# Output of a DFT surrogate for possibly hypothetical materials (not calculations)

Formula; Symmetry; Case; Functional; Result
monoclinic Y4CNO2; No. 10; -; ML-r2SCAN; Drude plasma frequency 4.51 eV
InGaP2(001) covered by TiSb2; -; -; ML-r2SCAN; interface energy E_int 0.70 J/m^2
triclinic VLu4P3O16; No. 1; -; ML-r2SCAN; effective hole mass 8.5 m₀
monoclinic La3Ag4Si2 (lanthanum silver silicide); No. 12; V_Si[0] center, Si-rich conditions; ML-r2SCAN; defect formation energy 1.96 eV